Learned estimates of DFT results.

With ML-r2SCAN+rVV10 with HSE06 band edges, we obtain for the SiO2 (100) [P41212]/CdZnTe2 (001) [P-4m2] [zincblende (100)] heterojunction, coincidence cell 2 a valence offset (film less substrate) of -3.39 eV.